Machine-learning estimates for possibly hypothetical materials (not calculations):

When Sr₂TiO₄(001) covered by CuAu(101) is calculated with ML-r2SCAN+rVV10 (remark: this method failed a lab check), the reversible work per unit area to separate the interface into two free surfaces is 0.9 J m-2.

When rhombohedral C₃Hf₂Nb₂Zn (space group R3̄m, no. 166) is calculated with ML-DFT-r2SCAN, the Drude plasma energy ħΩ_p is 2.9 eV.

We ran ML-r2SCAN+rVV10 on 1L PtS₂ supported on Cu(100) and found that its unrelaxed work of separation W_sep is 1.4 J m-2.

When Ni substituting for Zn in monoclinic Cu₂S₃SiTeZn (space group Cm, no. 8) is calculated with ML-DFT-HSE06 (remark: further charges may be stable), the ε(0/-1) − E_v is 0.9 eV.

We ran an ML model of a dielectric-dependent hybrid + SOC on the interface of K₀.₅Na₀.₅TaO₃ with SrHfO₃ on PbSnO₃(001) (remark: this method failed a lab check) and found that its conduction band lineup (second layer measured from the first layer) is 2.3 eV.

We ran ML-DFT-r2SCAN on FeYO2(O2) (space group Cm) and found that its low-frequency dielectric constant is 20.

We ran ML-HSE06 + SOC on the interface of CdMgSe (Cd fraction 0.6875) with ZnCdSe (Zn fraction 0.0625) on GaSb(110) (remark: this method failed a lab check) and found that its valence band lineup (first layer measured from the second layer) is -0.2 eV.

We ran ML-r2SCAN+rVV10 on amorphous In50Sn39Ga11 oxide (remark: a learned potential made the glass) and found that its density ρ is 6.6 g/cm³.

We ran an ML model of a dielectric-dependent hybrid + SOC on the interface of Na₀.₅Ag₀.₅TaO₃ with NaSbO₃ on KTaO₃(001) (remark: this method failed a lab check) and found that its valence band lineup (first layer measured from the second layer) is 0.9 eV.

We ran ML-r2SCAN+U on monoclinic Ba₃CoO₆Sc (space group C2/m, no. 12) and found that its estimated bandgap energy is 2.3 eV.

We ran ML-DFT-r2SCAN on the (013) surface of RuCuAl3 (space group Pnma) and found that its electron work function is 4.5 eV.

We ran ML-r2SCAN+U on triclinic Fe₄MoO₁₂Ti₃ (space group P1̄, no. 2) and found that its G is 79 GPa.

We ran ML-r2SCAN0 on monoclinic AlLuO₆RbSb (space group C2, no. 5) (remark: without LO-TO splitting) and found that its highest optical phonon frequency at Γ is 799 cm-1.

We ran ML-r2SCAN+U on monoclinic NiO₆WZn₂ (space group P2₁/c, no. 14) (remark: without LO-TO splitting) and found that its highest optical phonon frequency at Γ is 840 cm-1.

We ran ML-r2SCAN with HSE06 band edges on the Pb self-interstitial in monoclinic O₅Pb₂Zr (space group P2₁/c, no. 14) (remark: further charges may be stable) and found that its ε(0/-1) − E_v is 2.1 eV.

We ran ML-DFT-HSE06 on monoclinic Au₇FeLa₆O₂₀Sr₂ (space group Pm, no. 6) and found that its estimated bandgap energy is 1.3 eV.

When the (010) facet of monoclinic SSb₂SeTe (space group P2₁/c, no. 14) is calculated with ML-r2SCAN+rVV10, the ionization potential is 5.3 eV.

We ran ML-DFT-r2SCAN on cubic NdO₆Ra₂Ta (space group Fm3̄m, no. 225) and found that its electron effective mass m* is 0.6 m₀.

We ran ML-DFT-HSE06 on triclinic Cu₃F₅O (space group P1, no. 1) and found that its estimated bandgap energy is 1.5 eV.

We ran ML-DFT-r2SCAN on monoclinic Bi₂C₃O₉ (space group P2₁/c, no. 14) and found that its compression modulus is 52 GPa.

We ran ML-r2SCAN with HSE06 band edges on the IrSn₂–Si(100) interface (remark: this method failed a lab check) and found that its electron barrier height is 0.7 eV.

We ran ML-r2SCAN+rVV10 on the (213̄4) facet of rhombohedral Al₄B₆Cl₄₀K₅Tl₅ (space group R3̄, no. 148) and found that its surface formation energy is 0.2 J m-2.

When hexagonal Mg₄Re₆Sr (space group P6̄m2, no. 187) is calculated with ML-DFT-r2SCAN, the compression modulus is 128 GPa.

When the (0001) facet of hexagonal Au₃Hf₅ (space group P6₃/mcm, no. 193) is calculated with ML-DFT-r2SCAN, the electron work function is 3.6 eV.